Approximate values from a learned model.

amorphous Si0.52Al0.34B0.14O1.173N0.391
functional: ML-r2SCAN+rVV10
remark: a learned potential made the glass
formation energy E_f: -2.44 eV per atom

Na2Y2TiPo6 in C2/m
functional: ML-DFT (r2SCAN)
predicted E_gap: 0.49 eV

germanium(IV) nitride in P63/m, no. 176, carbon dopant on a nitrogen site
functional: ML-r2SCAN with HSE06 band edges
remark: further charges may be stable
(0/-) charge transition level above the VBM: 2.04 eV

tetragonal MgH2(101)/half-Heusler LiAlGe(110) heterointerface
functional: ML-r2SCAN+rVV10 with HSE06 band edges
valence band step from LiAlGe to MgH2: -3.31 eV

lanthanum lutetium oxide in P3, no. 143, (11-20) surface
functional: ML-DFT (r2SCAN)
E_surf: 1.21 J m-2

Ge2WO5 in C2, no. 5, oxygen interstitial migration, path: the easiest
functional: ML-HSE06 on a learned potential's paths
Em: 0.83 eV

NbPt12Al3 in P4/mmm
functional: ML-DFT (r2SCAN)
E_form: -0.74 eV per atom

Zr2CoPt9 in P4/mmm, (113) surface
functional: ML-DFT (r2SCAN)
vacuum work function: 4.96 eV

Cr5AsTe4 in Immm, no. 71, (011) surface
functional: ML-DFT (r2SCAN)
vacuum work function: 4.56 eV

Na(110) on Sr-ended SrHfO3(101) (orthorhombic perovskite structure)
functional: ML-r2SCAN+rVV10 with HSE06 band edges
φBn: 1.91 eV

elemental antimony in R-3m, no. 166, In at infinite dilution
functional: ML-r2SCAN+rVV10
ΔH_sol (elemental solute reference): 0.12 eV

In0.1875Al0.125Ga0.6875As0.875Sb0.125/Al0.75Ga0.25As0.8125P0.1875 on GaAs(110)
functional: ML-HSE06 + SOC
remark: this method failed a lab check
conduction band step from In0.1875Al0.125Ga0.6875As0.875Sb0.125 to Al0.75Ga0.25As0.8125P0.1875: 0.18 eV